Values estimated by a neural network for materials that may not exist (not calculations):

Q: What does ML-r2SCAN on a learned potential's paths give for diffusion of interstitial Al in Hf2AlC (P6_3/mmc) (path: the easiest)?
A: The migration barrier is 0.35 eV.

Task: estimate the ML-r2SCAN on a learned potential's paths result for Li migration by the vacancy mechanism in LiBC2O6 (I-42d) (charge: 2, path: the easiest).
Answer: migration barrier 0.81 eV

Task: estimate the ML-r2SCAN on a learned potential's paths result for diffusion of interstitial Si in GaSi2 (P6_422) (path: the easiest).
Answer: migration barrier 0.42 eV

Q: What does ML-HSE06 on a learned potential's paths give for Se vacancy (V_Se) diffusion in Se (selenium) (P3_121) (path: the easiest)?
A: The migration barrier is 0.56 eV.

Q: What does ML-HSE06 on a learned potential's paths give for O vacancy (V_O) diffusion in Ti3Cu2NiPbO11 (P-1) (ion charge: -2, path: the easiest)?
A: The migration barrier is 0.78 eV.

Task: estimate the ML-r2SCAN on a learned potential's paths result for N vacancy (V_N) diffusion in Ti7SiN8 (Fm-3m) (path: the easiest).
Answer: migration barrier 2.81 eV

Task: estimate the ML-r2SCAN on a learned potential's paths result for Ba migration by the interstitial mechanism in BaZrO3 (Pm-3m) (charge: 2, path: the easiest).
Answer: migration barrier 0.79 eV

Task: estimate the ML-r2SCAN+rVV10 on a learned potential's paths result for diffusion of interstitial S in CuSc6S4 (Cmcm) (path: the easiest).
Answer: migration barrier 1.45 eV